These calculated values have been blurred a little, so none is exact

The (H<sub>i</sub> + O<sub>i</sub>) complex in 4H-CSi in P6<sub>3</sub>mc was studied in approximate HSE06, where its complex binding energy (positive = bound) for H<sub>i</sub><sup>+</sup> + O<sub>i</sub><sup>0</sup> -> (H<sub>i</sub>–O<sub>i</sub>)<sup>+</sup> equals 2.59 eV.

The (C<sub>N</sub> + Ca<sub>Ga</sub>) complex in wurtzite GaN was studied in approximate HSE06, where its complex binding energy (positive = bound) for neutral pair from neutral constituents equals 0.51 eV.